* a-Ge$_{16}$Si$_{20}$Te$_{33}$Se$_{31}$ (at.%): ML-r2SCAN (remark: a learned potential made the glass) static dielectric constant 11
* a-Ge$_{12}$Sb$_{21}$Se$_{67}$ (at.%): ML-r2SCAN (remark: a learned potential made the glass) static dielectric constant 16
* amorphous Ga53Al34Zr13 oxide: ML-r2SCAN (remark: a learned potential made the glass) static dielectric constant 12
* a-Lu$_{23}$As$_{12}$Se$_{65}$ (at.%): ML-r2SCAN (remark: a learned potential made the glass) static dielectric constant 15
* a-Nb$_{2}$O$_{5}$–Ga$_{2}$O$_{3}$–HfO$_{2}$–Al$_{2}$O$_{3}$ (30.5 mol% Nb$_{2}$O$_{5}$, 28.8 mol% Ga$_{2}$O$_{3}$, 30.5 mol% HfO$_{2}$, 10.2 mol% Al$_{2}$O$_{3}$): ML-r2SCAN (remark: a learned potential made the glass) static dielectric constant 15
* a-ZnO–SnO$_{2}$–HfO$_{2}$–Na$_{2}$O (50.8 mol% ZnO, 33.5 mol% SnO$_{2}$, 14.2 mol% HfO$_{2}$, 1.5 mol% Na$_{2}$O): ML-r2SCAN (remark: a learned potential made the glass) static dielectric constant 15
* amorphous Ag76Ga20Si4 oxide: ML-r2SCAN (remark: a learned potential made the glass) static dielectric constant 16
* a-Al$_{0.86}$La$_{0.08}$Y$_{0.06}$O$_{0.77}$N$_{0.49}$: ML-r2SCAN (remark: a learned potential made the glass) static dielectric constant 12